Estimates from a network trained on simulations (not simulated directly):

Calculations on GaSi3 on amorphous ZrO2 with 2 O/nm² between them with ML-r2SCAN (remark: a learned potential made the glass; this method failed a lab check) yield an effective work function of 3.8 eV.
Calculations on CdNi on amorphous Al2O3 with ML-r2SCAN (remark: a learned potential made the glass; this method failed a lab check) yield an effective work function of 3.9 eV.
Calculations on a crystalline ScVN₂ electrode on a-HfO₂, with 4.5 interfacial O atoms per nm² with ML-r2SCAN (remark: a learned potential made the glass; this method failed a lab check) yield an effective work function of 4.8 eV.
Calculations on crystalline MoNb on amorphous SiO2 with ML-r2SCAN (remark: a learned potential made the glass; this method failed a lab check) yield an effective work function of 4.0 eV.
With ML-r2SCAN, we obtain for a SnTi electrode on a-HfO₂ (remark: a learned potential made the glass; this method failed a lab check) an effective work function of 3.8 eV.
With ML-r2SCAN, we obtain for Nb3W on amorphous SiO2 (remark: a learned potential made the glass; this method failed a lab check) an effective work function of 3.9 eV.
With ML-r2SCAN, we obtain for a TcPb electrode on a-Al₂O₃ (remark: a learned potential made the glass; this method failed a lab check) an effective work function of 4.1 eV.
With ML-r2SCAN, we obtain for crystalline TcC on amorphous ZrO2 (remark: a learned potential made the glass; this method failed a lab check) an effective work function of 4.2 eV.
With ML-r2SCAN, we obtain for an AlPb electrode on a-HfO₂, with 4.5 interfacial O atoms per nm² (remark: a learned potential made the glass; this method failed a lab check) an effective work function of 3.8 eV.
Calculations on a largely disordered Sc₃Ir electrode on a-ZrO₂ with ML-r2SCAN (remark: a learned potential made the glass; this method failed a lab check) yield an effective work function of 3.5 eV.
With ML-r2SCAN, we obtain for an Ag₃Mo electrode on a-HfO₂ (remark: a learned potential made the glass; this method failed a lab check) an effective work function of 4.0 eV.
Calculations on a crystalline IrMo electrode on a-Al₂O₃ with ML-r2SCAN (remark: a learned potential made the glass; this method failed a lab check) yield an effective work function of 4.8 eV.